These calculated values have been blurred a little, so none is exact

{"formula": "monoclinic hafnium(IV) oxide", "case": "complex of F on the O site and Mg on the Hf site", "xc": "approximate HSE", "remark": "the host may rearrange around F_O–Mg_Hf(+1)", "binding energy (positive if they attract) (F_O(+1) + Mg_Hf(0) → F_O–Mg_Hf(+1)) [eV]": 1.05}